Machine-learning estimates, not calculations

* 2H-MoS2 (space group P63/mmc), Zn on Mo's site next to interstitial H: ML-predicted HSE06 hybrid DFT pairing energy (neutral defects, energy cost of separating the pair) 1.74 eV
* GaP (gallium phosphide), substitutional Sc impurity at the Ga site next to a substitutional Sn impurity at the Ga site: ML-estimated HSE06 hybrid DFT pairing energy (neutral defects, energy cost of separating the pair) 0.01 eV
* monoclinic hafnium oxide (space group #14), substitutional P impurity at the Hf site next to a Hf vacancy: estimated HSE06 hybrid DFT pairing energy ((P$_\text{Hf}$–V$_\text{Hf}$)$^{5-}$ from P$_\text{Hf}^{-}$ + V$_\text{Hf}^{4-}$, energy cost of separating the pair) 0.36 eV
* wurtzite AlN (space group P63mc), As on N's site next to interstitial Cl: surrogate HSE06 hybrid DFT pairing energy ((As$_\text{N}$–Cl$_\text{i}$)$^{3+}$ from As$_\text{N}^{2+}$ + Cl$_\text{i}^{+}$, energy cost of separating the pair) -0.03 eV
* wurtzite ZnO (space group P63mc), Be on Zn's site next to Sn on Zn's site: ML-predicted HSE06 hybrid DFT pairing energy ((Be$_\text{Zn}$–Sn$_\text{Zn}$)$^{2+}$ from Be$_\text{Zn}^{0}$ + Sn$_\text{Zn}^{2+}$, energy cost of separating the pair) 0.18 eV
* GaAs (gallium arsenide), substitutional Sc impurity at the Ga site next to a Na interstitial: surrogate HSE06 hybrid DFT pairing energy ((Sc$_\text{Ga}$–Na$_\text{i}$)$^{+}$ from Sc$_\text{Ga}^{0}$ + Na$_\text{i}^{+}$, energy cost of separating the pair) 0.1 eV
* antiferrodistortive strontium titanate, substitutional Ga impurity at the O site next to a Fe interstitial: estimated HSE06 hybrid DFT pairing energy ((Ga$_\text{O}$–Fe$_\text{i}$)$^{2+}$ from Ga$_\text{O}^{+}$ + Fe$_\text{i}^{+}$, energy cost of separating the pair) 0.4 eV
* cubic C (carbon) (space group #227), substitutional Ge atom next to a F interstitial: ML-estimated HSE06 hybrid DFT pairing energy (neutral defects, energy cost of separating the pair) 0.41 eV
* rutile titanium dioxide, substitutional Sn impurity at the Ti site next to a Ti vacancy: ML-HSE06 hybrid DFT pairing energy (Fermi level at the host's own trapped hole's level, energy cost of separating the pair) 0.03 eV
* sinoite (disilicon dinitride oxide), substitutional Na impurity at the Si site next to a substitutional Sn impurity at the Si site: estimated HSE06 hybrid DFT pairing energy ((Na$_\text{Si}$–Sn$_\text{Si}$)$^{0}$ from Na$_\text{Si}^{0}$ + Sn$_\text{Si}^{0}$, energy cost of separating the pair) 0.65 eV
* CaF2 (space group Fm-3m), B on Ca's site next to a vacancy of F: ML-predicted HSE06 hybrid DFT pairing energy (Fermi level in the middle of the gap, energy cost of separating the pair) 0.02 eV
* cubic Sc2O3 (space group Ia-3), interstitial K next to interstitial Na: estimated HSE06 hybrid DFT pairing energy (neutral defects, energy cost of separating the pair) 0.73 eV